Values estimated by a neural network for materials that may not exist

crystal & space group & functional & electron-phonon resistivity at 300 K [μΩ-cm] \\
\hline
Ti$_3$Be$_4$C$_5$ & R-3m, #166 & ML-r²SCAN & 14.0 \\
MnTe2 & Pnnm & ML-PBEsol + spin-orbit coupling & 68 \\